Surrogate-model predictions

We ran surrogate hybrid DFT (HSE06) on a tellurium–fluorine defect pair (Te_Ge–F_i) in Ge and found that its Eb (neutral defects, positive = bound) is 1.54 eV.
We ran estimated hybrid DFT (HSE06) on the complex formed by vanadium on the germanium site and interstitial lithium in zinc-blende SiGe (compositionally ordered alloy) and found that its Eb (Fermi level in the middle of the gap, positive = bound) is 0.63 eV.
We ran surrogate hybrid DFT (HSE06) on a gallium–zirconium defect pair (Ga_P–Zr_In) in In1 P1 and found that its Eb ((Ga_P–Zr_In)^-1 formed from Ga_P^-2 + Zr_In^+1, positive = bound) is 0.85 eV.
When a calcium–molybdenum defect pair (Ca_Ga–Mo_Ga) in monoclinic Ga2O3 is calculated with estimated hybrid DFT (HSE06), the Eb ((Ca_Ga–Mo_Ga)^+2 formed from Ca_Ga^-1 + Mo_Ga^+3, positive = bound) is 1.31 eV.
When an aluminum–phosphorus defect pair (Al_C–P_C) in 4H-SiC is calculated with ML-estimated hybrid DFT (HSE06), the Eb ((Al_C–P_C)^0 formed from Al_C^-1 + P_C^+1, positive = bound) is 0.33 eV.
When a boron–barium defect pair (B_Al–Ba_Al) in Al1 N1 is calculated with estimated hybrid DFT (HSE06), the Eb ((B_Al–Ba_Al)^+1 formed from B_Al^0 + Ba_Al^+1, positive = bound) is 1.31 eV.
When Cd on Si's site next to interstitial C in α-quartz SiO2 (P3221) is calculated with ML-predicted hybrid DFT (HSE06), the Eb ((Cd_Si–C_i)^+1 formed from Cd_Si^-1 + C_i^+2, positive = bound) is 4.52 eV.
When a barium–iron defect pair (Ba_Ga–Fe_i) in As1 Ga1 is calculated with ML-estimated hybrid DFT (HSE06), the Eb (neutral defects, positive = bound) is 0.96 eV.
We ran estimated hybrid DFT (HSE06) on a tungsten–vacancy defect pair (W_Al–Va_O) in α-Al2O3 (R-3c) and found that its Eb ((W_Al–Va_O)^+3 formed from W_Al^+1 + Va_O^+2, positive = bound) is 0.1 eV.
We ran surrogate hybrid DFT (HSE06) on S on O's site next to Zr on Sn's site in rutile SnO2 (P42/mnm) and found that its Eb (Fermi level at the conduction band minimum, positive = bound) is -0.09 eV.
When a carbon–germanium defect pair (C_Sn–Ge_Sn) in alpha-SnO (P4/nmm) is calculated with surrogate hybrid DFT (HSE06), the Eb ((C_Sn–Ge_Sn)^0 formed from C_Sn^0 + Ge_Sn^0, positive = bound) is 0.12 eV.
We ran estimated hybrid DFT (HSE06) on Y on Si's site next to interstitial Mn in beta-Si3N4 (P63/m) and found that its Eb ((Y_Si–Mn_i)^+2 formed from Y_Si^0 + Mn_i^+2, positive = bound) is 1.89 eV.
We ran estimated hybrid DFT (HSE06) on a sodium–niobium defect pair (Na_Hf–Nb_Hf) in monoclinic HfO2 (P21/c) and found that its Eb ((Na_Hf–Nb_Hf)^-4 formed from Na_Hf^-3 + Nb_Hf^-1, positive = bound) is -0.58 eV.
We ran ML-predicted hybrid DFT (HSE06) on an iron–phosphorus defect pair (Fe_Zn–P_Zn) in Se1 Zn1 and found that its Eb ((Fe_Zn–P_Zn)^-1 formed from Fe_Zn^0 + P_Zn^-1, positive = bound) is 0.27 eV.
We ran ML-estimated hybrid DFT (HSE06) on an iron–potassium defect pair (Fe_Zr–K_i) in m-ZrO2 and found that its Eb (neutral defects, positive = bound) is 4.6 eV.
When a chlorine–sodium defect pair (Cl_N–Na_i) in Ga1 N1 is calculated with ML-estimated hybrid DFT (HSE06), the Eb ((Cl_N–Na_i)^+1 formed from Cl_N^0 + Na_i^+1, positive = bound) is 0.16 eV.